Machine-learning estimates, not calculations

ML-r2SCAN+rVV10 run on TaN (10-10) (P-6m2) on InGaP2 (100) [zincblende (110)] (remark: this method failed a lab check: work of separation) finished: work of separation = 0.61 J/m²